Mg2Co3MnSe8 in R-3m was studied in ML-r2SCAN, where its transport spin polarization Pt equals 98 %.
Mg₃P₃N₇ in #13 was studied in ML-r2SCAN, where its band gap Eg neglecting spin-orbit coupling (r2SCAN) equals 4.38 eV.
Pu12Th3RuO32 in Pbam was studied in ML-r2SCAN, where its separation between the lowest conduction band and the next one of the same spin equals 0.02 eV.
Ba₃Mg₃TePtO₁₁ in #149 was studied in ML-r2SCAN, where its Pugh ratio (K/G) equals 2.14.
Within ML-HSE06, Tl₃MnSb₃Se in #25 is found to have a cell volume per atom of 31.3 Å³ per atom.
Within ML-r²SCAN+rVV10, PrAsOSe2 in P4/nmm (remark: 4f levels left out) is found to have an estimated Eg^dir of 0.23 eV.
Y2TmTi2Pd9 in Cm was studied in ML-r2SCAN, where its volume-normalized absorption cross section of a small nanosphere in water (400–700 nm) equals 13.3 μm²/μm³.
Within ML-r²SCAN with HSE06's shift, non-crystalline Sn–In–Hf–O (19.9 at.% Sn, 9.1 at.% In, 5.9 at.% Hf and 65.2 at.% O) (remark: a learned potential made the glass; this method failed a lab check) is found to have an optical constant n at 633 nm of 2.071.
Within ML-r²SCAN+rVV10, LiYbNd3Zn3Bi7 in Cmcm is found to have a cell volume per atom of 27.2 Å³ per atom.
Al₂MgGeN₄ in #36 (temp. 300 K) was studied in ML-r2SCAN, where its percentage of the inverse lifetime of heat-carrying phonons due to four-phonon collisions equals 1.67.
AlNaKCsH₆ in #34 was studied in ML-r²SCAN shifted to the HSE06 gap, where its direct absorption coefficient at 589 nm equals 0.0 per μm.
NaZnSiS3(SH) in P212121 was studied in ML-r²SCAN shifted to the HSE06 gap, where its real refractive index (589 nm) equals 2.17.
ZrBi₁₂O₂₀ in #197 was studied in ML-r2SCAN, where its Frohlich constant for electrons equals 2.38.
YKGeO₄ in #62 was studied in ML-r2SCAN, where its cell volume per atom equals 14.9 Å³ per atom.
Within ML-r²SCAN+rVV10 shifted to the HSE06 gap, Hf₃Be₂S₈ in #12 is found to have a birefringence value (Δn) at λ = 589 nm of 0.28.
Ti6VAs2 in P-62m was studied in ML-r2SCAN, where its visible light transmittance of a 10 nm film equals 23.3 %.